At the ML-r2SCAN level, Be5PtTe6 (space group P42/mmc) shows a formation enthalpy of -0.41 eV per atom.
At the ML-r2SCAN+rVV10 level, tetragonal MoSi2(001)/cubic LiF(100) (remark: this method failed a lab check) shows a work of separation W_sep of 0.31 J/m^2.
At the ML-HSE06 + spin-orbit coupling level, the GaSb0.6875As0.3125/Ga0.5625In0.4375As heterojunction, coherently strained to (001)-oriented AlAs0.4375Sb0.5625 (remark: this method failed a lab check) shows a valence band discontinuity ΔE_v (positive if higher in GaAs0.3125Sb0.6875) of 0.43 eV.
According to ML-r2SCAN+U+rVV10, Cd2CuIrMnO8Sn(010) surface (space group P-1) has a VBM depth below vacuum of 4.99 eV.
At the ML model of a dielectric-dependent hybrid + spin-orbit coupling level, KNbO3/SrHf0.75Sn0.25O3 on Ba0.5Pb0.5TiO3(001) (remark: this method failed a lab check) shows a valence band discontinuity ΔE_v (positive if higher in KNbO3) of 0.51 eV.
According to ML-HSE06, Ag7Cl34Pt (space group P-3) has a predicted bandgap of 0.00 eV.
According to ML-r2SCAN, RhSiTa(101) surface (space group Pnma) has a specific surface energy of 2.83 J/m^2.
According to ML-RPBE, HfPb3Pt12(001) surface (space group P4/mmm) has a RPBE adsorption energy of H of -0.50 eV.
According to ML-r2SCAN+rVV10, the rock salt-type NaCl(110)–Na(110) interface (remark: this method failed a lab check) has a work of separation W_sep of 0.30 J/m^2.
At the ML-HSE06 level, AsGe2O14P3(01-11) surface (space group P3m1) (from the bulk band edges) shows a VBM depth below vacuum of 10.06 eV.
According to ML-r2SCAN, GeHf2N4(001) surface (space group Fddd) has a VBM depth below vacuum of 5.60 eV.
According to ML-r2SCAN, melt-quenched amorphous SnInZnOx (Sn:In:Zn = 66:17:17) (remark: a learned potential made the glass) has an ε_s of 14.9.
According to ML-r2SCAN+rVV10, cubic ScNiSb(110)/cubic ZrO2(110) (remark: this method failed a lab check) has a work of separation W_sep of 1.60 J/m^2.
At the ML-r2SCAN level, InMg2Ni2 (space group P4/mbm) shows a bulk resistivity at room temperature of 12.8 μΩ cm.
At the ML-r2SCAN+rVV10 level, monolayer WSi2N4 on Zr(10-10) shows an unrelaxed interfacial cleavage energy of 0.65 J/m^2.
According to ML-r2SCAN, GaNaSb4Se8(210) surface (space group F-43m) has a specific surface energy of 0.16 J/m^2.
According to ML-r2SCAN, melt-quenched amorphous Te0.57La0.27Ba0.16 (remark: a learned potential made the glass) has an ε_s of 20.6.
According to ML-r2SCAN+rVV10, monolayer MoSe2 on AuIn2(111) has an unrelaxed interfacial cleavage energy of 0.44 J/m^2.
At the ML-r2SCAN with hybrid band edges level, the GaN–a-Hf0.8Ge0.2O2 interface (remark: a learned potential made the glass; this method failed a lab check) shows an electron barrier height of 1.86 eV.
According to ML-r2SCAN, a-Co0.89Zr0.07Hf0.04 (remark: a learned potential made the glass) has a formation energy E_f of 0.02 eV per atom.
At the ML-r2SCAN level, melt-quenched amorphous Hf0.63Sc0.2Zr0.17O1.9 (remark: a learned potential made the glass) shows an ε_s of 20.4.
According to ML-r2SCAN+rVV10, GeTe4Y (space group Cmc21) has a predicted bandgap of 0.00 eV.
At the ML-r2SCAN level, Cl4Zr (space group P42/m) shows an ε_s of 6.6.
At the ML-r2SCAN+rVV10 level, H6Na2S4Se2Sn (space group R-3) shows a m_h* of 3.7 mₑ.